Output of a DFT surrogate for possibly hypothetical materials (not first-principles results):

Compound, Theory, Remark, Work of separation [J m-2]
AlTaO4(001) (Pbcn) deposited on Ag3AsS4(010) (Pmn2_1), ML-r2SCAN+rVV10, this method failed a lab check, 0.47
La2BiO2(103) (I4/mmm) deposited on CeO2(110) (Fm-3m), ML-r2SCAN+rVV10, this method failed a lab check, 1.43